Estimates for ideal, clean interfaces

surrogate r2SCAN+rVV10 predicts that cubic AgCl(100) covered by cubic YB12(111) (remark: this method failed a lab check: work of separation) has a work of separation of 1.2 J/m².
surrogate r2SCAN+rVV10 predicts that rhombohedral GeSb2Te4(0001) covered by rhombohedral B(10-11) has a work of separation of 1.8 J/m².